Machine-learning estimates for known or invented materials:

With ML-DFT-r2SCAN, we obtain for intermetallic HfPd₆In₅ (Cmmm) an intensity reflection coefficient at 550 nm of 55 %. Calculations on intermetallic LaMgCuGa (F-43m) with ML-DFT-r2SCAN yield an intensity reflection coefficient at 550 nm of 60 %.